Surrogate-model predictions

{"compound": "MoN (10-11) (P6_3mc) grown on PrPt2 (110) (Fd-3m)", "method": "ML-predicted r2SCAN+rVV10", "work of separation [J/m²]": 3.23}
{"compound": "Fm-3m Pt(110) on P21/c As2Se3(010)", "method": "ML-predicted r2SCAN+rVV10", "remark": "this method failed a lab check: work of separation", "work of separation [J/m²]": 1.71}
{"compound": "Pm-3m VTc(100) on P6/mmm LaGa2(0001)", "method": "ML-predicted r2SCAN+rVV10", "work of separation [J/m²]": 4.18}
{"compound": "Cu3Au (111) (Pm-3m) grown on TmTl (110) (Pm-3m)", "method": "ML-predicted r2SCAN+rVV10", "work of separation [J/m²]": 2.47}